Estimated by a model fitted to DFT

the P6_322 Ni3N(0001)/P6_3/mmc InSe(0001) interface was studied in ML-r2SCAN+rVV10 (remark: this method failed a lab check: work of separation), where its work of separation equals 1.2 J/m².

the P4/mmm FeNi(001)/P-1 HfZrO4(001) [baddeleyite (001)] interface was studied in ML-r2SCAN+rVV10 (remark: this method failed a lab check: work of separation), where its work of separation equals 1.9 J/m².

C2/m TaSb2(10-1) on Pm-3m PdCu3(100) was studied in ML-r2SCAN+rVV10, where its work of separation equals 2 J/m².

Within ML-r2SCAN+rVV10, Pm-3m PrB6(111) on Fm-3m Na2O(111) (remark: this method failed a lab check: work of separation) is found to have a work of separation of 0.7 J/m².